Estimates, from a fitted model

For each compound: ML-estimated bandgap [electron volts]; ML-estimated Young modulus [GPa]; ML-estimated volume per atom [Å³]; ML-estimated shear modulus G [GPa]
Nd0.98B0.02N | 1.38, 210, 16.55, 82
Ca5Cu6.33Cr7Sb3.9B0.1 | 0.41, 90, 19.18, 37.6
cadmium praseodymium aluminum selenide (Cd2PrAlSe5) (Cmc2_1) | 2.19, 57, 25.8, 21.8
Li6SeO5 | 5.18, 90, 10.22, 35.0
hafnium scandium silver sulfide (HfScAgS4) | 1.71, 69, 21.5, 26.2
ytterbium cobalt oxide (YbCo2O5) (Pbam) | 1.07, 180, 10.71, 68
Si2H6Se0.98S0.02 | 4.70, 13, 14.98, 5.2
Ga2GePbO6 | 3.62, 120, 12.90, 44.7